Machine-learning estimates, not calculations

Formula	Symmetry	System	Functional	Remark	Result
cubic Sc2O3	-	Fe on the Sc site complexed with Cd on the Sc site	surrogate HSE	shallow levels aren't counted	(0/-) acceptor level above the valence band 1.39 eV
C	#227	F interstitial defect complexed with Ga at a substitutional site	ML-HSE	shallow levels aren't counted	(0/-) acceptor level above the valence band 1.61 eV
4H-SiC	-	Sc on the Si site complexed with Cl on the C site	surrogate HSE	shallow levels aren't counted	(2+/+) double donor level above the valence band 2.3 eV
rutile GeO2	P42/mnm	B on Ge's site next to S on O's site	surrogate HSE	shallow levels aren't counted	(5+/3+) transition level above the valence band 0.49 eV